Properties predicted by machine learning for real and hypothetical materials (not calculations):

## tetragonal Ag4La5Mg (space group P4/mmm)
ML-r2SCAN meta-GGA results
modulus of rigidity (G): 17.4 GPa

## trigonal Ba3O9Sc2U (space group P-3m1)
ML-r2SCAN meta-GGA results
modulus of rigidity (G): 73 GPa